Surrogate-model predictions

wurtzite AlN, complex of Hf replacing an Al atom and a P atom occupying an Al site
functional: ML-predicted HSE06
remark: shallow levels aren't counted
thermodynamic charge transition level (-2/-3) from the valence band: 5.34 eV

polar orthorhombic HfO2 (Pca21), complex of a Lu atom occupying a Hf site and an extra, interstitial Cu atom
functional: estimated HSE06
remark: shallow levels aren't counted
transition level for +2/+1 relative to the VBM: 0.68 eV

alpha-Al2O3 (R-3c), Li_Al-V_O complex
functional: estimated HSE06
remark: shallow levels aren't counted
-1/-2 level relative to the VBM: 5.27 eV

monoclinic ZrO2, nearest-neighbor pair of cadmium substituting for zirconium and carbon substituting for oxygen
functional: estimated HSE06
remark: shallow levels aren't counted
+2/+1 level relative to the VBM: 3.4 eV

silicon, manganese interstitial next to interstitial nickel
functional: estimated HSE06
remark: shallow levels aren't counted
+1/0 level, VBM-referenced: 0.94 eV